Calculated results with some random noise added

m-HfO2, fluorine atom occupying an oxygen lattice site neighboring a lanthanum atom occupying a hafnium lattice site by approximate HSE06 hybrid DFT -> binding energy (positive if they attract) (F_O(+1) + La_Hf(-1) → F_O–La_Hf(0)) 0.31 eV
4H-SiC (space group P6_3mc, No. 186), fluorine interstitial defect neighboring a fluorine interstitial defect by approximate HSE06 hybrid DFT -> binding energy (positive if they attract) (between neutral defects) 4 eV
α-quartz SiO2, chromium interstitial migration, +2 charge state, unpaired electrons: 4 by approximate HSE06 hybrid DFT -> migration barrier (along [0 0 1]) 0.4 eV
wurtzite GaN (space group P6_3mc, No. 186), arsenic atom occupying a nitrogen lattice site neighboring a scandium atom occupying a gallium lattice site by approximate HSE06 hybrid DFT -> binding energy (positive if they attract) (Fermi level at the valence band's top) -0.02 eV
corundum Al2O3, manganese interstitial migration, +1 charge state by approximate r2SCAN meta-GGA (remark: At the highest saddle the closed shell isn't the lowest electronic state; If the spin changes on the way, to 4 unpaired electrons, the barrier in r2SCAN could be as low as 2.69 eV; If the spin changes on the way, to 4 unpaired electrons, the barrier in HSE06 could be as low as 2.47 eV; If the spin changes on the way, to 2 unpaired electrons, the barrier in r2SCAN in the smaller cell could be as low as 3.43 eV) -> migration barrier (within the (0 0 1) plane) 4.86 eV
β-Ga2O3 (space group C2/m), S on O's site next to interstitial Ga by approximate HSE06 hybrid DFT (remark: S_O–Ga_i(+7) may not be converged; S_O(+4) may not be converged; the host may rearrange around S_O(+4)) -> binding energy (positive if they attract) (Fermi level at the host's own trapped hole's level) -2.14 eV